README: all listed values are machine-learned estimates of what the stated method would give and should not be cited as calculations or measurements. Some random noise has been added.

Evaluating the relaxed adhesion energy (work per area to split the interface, minimized over which surface keeps the impurity) for the Au(111)/Y2SiO5(-111) (X2 oxyorthosilicate structure) stack with 0.18 ML of N between the layers (remark: not checked against measurements) with ML-r2SCAN gives 0.55 J/m².
System: an interface holding Cl at a coverage of 0.11 ML between TiN(001) and TiB(210) (FeB structure) (remark: this method has passed no lab check, and failed one on pairs that react); functional: ML-r2SCAN+rVV10; work of separation (relaxed separated slabs minus the joined interface, per unit area, with the impurity on its preferred side): about 0.4 J/m².
The value we adopt for the ML-r2SCAN+rVV10 relaxed work of separation (impurity left on the energetically preferred surface) of the Sb(0001)/C40-type TaSi2(10-11) interface after the addition of 1/2 ML of S (remark: this method has passed no lab check, and failed one on pairs that react) is about 0.41 J/m².
When Ag(111) deposited over a sheet density of 1.1e15 F atoms per cm² on Ca-ended CaSnO3(010) (orthorhombic perovskite structure) (remark: this method failed a lab check: a work of adhesion's change between two substrates) is treated with ML-r2SCAN+rVV10, the film-substrate work of separation (including relaxation, with the impurity remaining on the surface where it is more stable) is about 1.35 J/m2.
The ML-r2SCAN+rVV10 data give the interfacial work of separation for CoAl(110) on Al-ended AlB2(0001) (aluminium diboride structure) with Cl at 0.62 monolayer coverage trapped beneath the film (remark: this method has passed no lab check, and failed one on pairs that react) as 0.5 J/m2.
Here the work of separation after relaxation for Ag(111) on B-ended aluminium diboride-type TiB2(0001) with N at a dose of 3.6e14 cm^-2 trapped beneath the film (remark: this method has passed no lab check, and failed one on pairs that react) is given by ML-r2SCAN+rVV10 as about 1.4 J/m².
